Calculated results with some random noise added

c-Si, substitutional C impurity complexed with a substitutional Au impurity by approximate HSE06 → binding energy (positive if they attract) (Au_Si(0) + C_Si(0) → Au_Si–C_Si(0)) 0.45 eV
monoclinic HfO2, Sn-on-Hf substitution complexed with a F-on-O substitution by approximate HSE06 → binding energy (positive if they attract) (between neutral defects) 1.68 eV
α-GaN, Zn-on-Ga substitution complexed with a Be-on-Ga substitution by approximate HSE06 → binding energy (positive if they attract) (Be_Ga(0) + Zn_Ga(-1) → Be_Ga–Zn_Ga(-1)) 0.02 eV